compound  symmetry  method  binding energy of the electron polaron [meV]
TiCu2O3  Cm, No. 8  ML-r2SCAN meta-GGA  127
LaVO4  I4/mcm  ML-r2SCAN meta-GGA  196
GaScMgTeS3  Pca2_1, No. 29  ML-r²SCAN+rVV10 and r²SCAN  55
Ag2CdGeSeS3  I-42m  ML-r2SCAN meta-GGA  11
Lu6BaSi7O24  P2_1/m, No. 11  ML-r2SCAN meta-GGA  151
RuP2 (ruthenium diphosphide)  Pnnm, No. 58  ML-r2SCAN meta-GGA  14
HgLiHSI  Cc, No. 9  ML-r2SCAN meta-GGA  49
ZrBa2Se4  I4/mmm, No. 139  ML-r²SCAN+rVV10 and r²SCAN  36
ordered Mg0.5Cd0.5O  R-3m, No. 166  ML-r2SCAN meta-GGA  85
SnZrTe4  Cmc2_1, No. 36  ML-r²SCAN+rVV10 and r²SCAN  5
MgCa2As2  Cmc2_1, No. 36  ML-r²SCAN+rVV10 and r²SCAN  27
IrMgBa2O6  R-3m, No. 166  ML-r2SCAN meta-GGA  143
Zn8Se7O  P1, No. 1  ML-r2SCAN meta-GGA  14
CF4 (perfluoromethane)  I-42m, No. 121  ML-r2SCAN meta-GGA  227
In2Ca3P4  C2/c, No. 15  ML-r2SCAN meta-GGA  40
AlNb2ScO8  C2/m, No. 12  ML-r²SCAN+rVV10 and r²SCAN  288
SrTlCl3  Pnma, No. 62  ML-r2SCAN meta-GGA  122
CuPrS2  P2_1/c, No. 14  ML-r2SCAN meta-GGA  31
PbGeAs2O8  C2/c, No. 15  ML-r2SCAN meta-GGA  130
PaCsSe3  Pm-3m, No. 221  ML-r²SCAN+rVV10 and r²SCAN  70
BaCuAsO4  P-1  ML-r2SCAN meta-GGA  114
SnSr3O5  I4/mcm, No. 140  ML-r2SCAN meta-GGA  121
ordered Cd0.125Hg0.875O  F-43m, No. 216  ML-r2SCAN meta-GGA  17
Mn2Sc4YCsSe2O7  R3, No. 146  ML-r2SCAN meta-GGA  125
ordered K0.6Rb0.4Li2Sb0.6P0.4  Fm-3m, No. 225  ML-r2SCAN meta-GGA  32
NbPrSe4  P2/c, No. 13  ML-r2SCAN meta-GGA  26
AsS2  C2, No. 5  ML-r²SCAN+rVV10 and r²SCAN  23
KAl3SnP4  R3m  ML-r2SCAN meta-GGA  21
HfMgSe3  P-31m, No. 162  ML-r2SCAN meta-GGA  42
InCs3S3  C2/m, No. 12  ML-r²SCAN+rVV10 and r²SCAN  49
CaMgO2  Pmmn  ML-r2SCAN meta-GGA  221
Ti2VO6H  P2_1/c, No. 14  ML-r2SCAN meta-GGA  229